Surrogate-model predictions

monoclinic HfO2 (P21/c), W on Hf's site next to interstitial Li by ML-predicted hybrid DFT (HSE06) (remark: shallow levels aren't counted) => transition level above valence band (-2/-3) 5.55 eV